Formula	Symmetry	Case	Functional	Result
LiGdCu2Sb2	No. 164	(0001)-oriented surface	ML-RPBE	ΔE_H (RPBE) 0.50 eV
NiNb6Mo3	No. 176	(20-21)-oriented surface	ML-RPBE	ΔE_O (RPBE) -2.30 eV
SrAu2Sn2	No. 139	(103)-oriented surface	an ML model of the study of adsorption in HSE06 (starting from r²SCAN's structures)	HSE06 ΔE_ads(H) 0.10 eV
Ti2IrAl3	No. 65	(131)-oriented surface	ML-RPBE	ΔE_H (RPBE) -0.77 eV
SrLi2ZnGa8Co3	No. 71	(103)-oriented surface	an ML model of the study of adsorption in HSE06 (starting from r²SCAN's structures)	ΔE_ads(OH) at the HSE06 level -1.04 eV
HfNb2C2N	No. 71	(105)-oriented surface	an ML model of the study of adsorption in HSE06+D4 (starting from r²SCAN+rVV10's structures)	HSE06-D4 adsorption energy of CO -1.01 eV
TlY2In3O9	No. 173	(11-20)-oriented surface	ML-r2SCAN meta-GGA	r2SCAN-calculated hydrogen adsorption energy ΔE_H -1.19 eV
Cu7V2O6	No. 147	(0001)-oriented surface	an ML model of the study of adsorption in HSE06 (starting from r²SCAN's structures)	HSE06 ΔE_ads(Cl) -0.46 eV
Ag2ZnGeS4	I-4	(101) surface	ML-r2SCAN meta-GGA	E_ads of NH3 (r2SCAN) -1.04 eV
Ca3Zn3Ge2	No. 63	(151)-oriented surface	ML-RPBE	ΔE_N (RPBE) -0.35 eV
BaLa2CuO5	No. 140	(101)-oriented surface	ML-RPBE	ΔE_O (RPBE) 1.65 eV
ScCu5Al7	No. 44	(001)-oriented surface	an ML model of the study of adsorption in HSE06+D4 (starting from r²SCAN's structures)	HSE06+D4 adsorption energy of hydrogen -0.59 eV